Task: estimate the ML-r2SCAN+rVV10 result for Si0.58B0.37Al0.05OxNy glass (N/(N+O) = 0.83) (remark: a learned potential made the glass).
Answer: elastic modulus 198 GPa

Q: What does ML-r2SCAN+rVV10 with HSE06 band edges give for trigonal magnesium chloride (0001) deposited on wurtzite-stannite Cu2MgSiSe4(010), coincidence cell 2?
A: The barrier height for holes going from MgCl2 to Cu2MgSiSe4 is -3.30 eV.